Surrogate-model predictions

compound  functional  work of separation [J/m^2]
hafnium digermanide (010)/titanium ditelluride (0001)  ML-r²SCAN+rVV10  1.13